Estimates, from a fitted model

Columns: ML-estimated band gap [eV]; ML-estimated high-frequency dielectric constant; ML-estimated room-temperature thermal conductivity [W/(m K)]; ML-estimated Debye θ [kelvins]; ML-estimated incompressibility [GPa]
Ag4S10Sn3Tl4, 1.80 7.3 0.408 160 26.9
KHgSbSe3 (Cmcm), 1.68 7.3 0.462 138 20.6
Tb2Sn2O5, 2.52 5.3 2.39 301 71
NaAuI4, 1.27 6.6 0.54 104 13.5
SeFe(SbO3)2, 2.04 4.11 3.50 342 76
NaSb3P2S10, 2.13 7.1 0.90 212 21.8
Rb2NaScI6, 2.83 3.54 0.54 124 13.2
BeSiP2, 2.02 8.5 65 657 105
GaPSe4, 2.36 6.4 2.03 197 25.0
NaMnP0.95N0.05O4, 4.97 2.70 2.11 517 84
Cu2GeS0.27Se2.73 (Imm2), 0.97 11.4 1.27 256 65
Ta2PdS5.7Se0.3, 0.79 16.1 9.3 235 49.5
Rb2Te3Se4, 1.33 8.6 0.62 149 16.6
BeCu2SiS4, 3.41 6.1 3.37 423 104
KHgTi3O3N3, 2.06 5.7 2.62 354 95
TlAgTe1.5S0.5, 0.54 13.2 0.328 121 30.3